## a-W51Si23As26 (at.%)
ML-r²SCAN results
remark: a learned potential made the glass
DC dielectric constant: 18.2

## amorphous Al69P31 oxide
ML-r²SCAN results
remark: a learned potential made the glass
DC dielectric constant: 6.23

## a-(TiO2)0.913(Y2O3)0.087
ML-r²SCAN results
remark: a learned potential made the glass
DC dielectric constant: 29.7

## a-(SiO2)0.883(B2O3)0.089(P2O5)0.028
ML-r²SCAN results
remark: a learned potential made the glass
DC dielectric constant: 3.74

## a-Si0.92Ge0.08O0.56N0.96
ML-r²SCAN results
remark: a learned potential made the glass
DC dielectric constant: 7.13

## a-Al0.48Si0.43Ca0.09O0.67N0.67
ML-r²SCAN results
remark: a learned potential made the glass
DC dielectric constant: 9.1

## amorphous Si89Y7Al4 oxide
ML-r²SCAN results
remark: a learned potential made the glass
DC dielectric constant: 4.54

## a-(Ta2O5)0.724(TeO2)0.207(SiO2)0.069
ML-r²SCAN results
remark: a learned potential made the glass
DC dielectric constant: 18.2